Surrogate-model predictions

According to ML-HSE06, the Sn_Si-Cr_i pair in low quartz (SiO2) has a binding energy (positive if they attract) (Sn_Si(-1) + Cr_i(0) → Sn_Si–Cr_i(-1)) of 1.11 eV.

According to ML-predicted r2SCAN, the -1 state of the Nb_Ge-V_Ge pair in Ge (diamond-cubic) has a migration energy of 1.65 eV.

At the ML-estimated HSE06 level, the La_Hf-Na_Zr complex in Hf0.5Zr0.5O2 in hafnia's polar orthorhombic form, with Hf and Zr in alternate (001) planes shows an association energy for La_Hf(+1) + Na_Zr(+1) → La_Hf–Na_Zr(+2) of 0.79 eV.

At the ML-predicted HSE06 level, a nitrogen interstitial beside tungsten substituting for germanium in quartz-type GeO2 (remark: shallow levels aren't counted) shows a transition level below conduction band (+1/0) of 2.08 eV.

According to ML-HSE06, the 1NN complex of substitutional Be on the Zr site with the In_Zr substitutional defect in monoclinic ZrO2 (remark: shallow levels aren't counted) has a transition level above valence band (-1/-3) of 1.83 eV.

At the ML-estimated HSE06 level, interstitial Cu next to interstitial N in m-HfO2 (remark: shallow levels aren't counted) shows a 0/-2 level, VBM-referenced of 3.47 eV.

At the surrogate HSE06 level, a nearest-neighbor pair of Se on the O site and Hf on the Ga site in β-Ga2O3 shows a binding energy of the complex formed via Hf_Ga(+1) + Se_O(0) → Hf_Ga–Se_O(+1) of -0.4 eV.

At the surrogate HSE06 level, substitutional Zr on the Si sublattice diffusing with a Si vacancy in charge state +1 in SiC (4H) shows a rate-limiting migration barrier of 6 eV.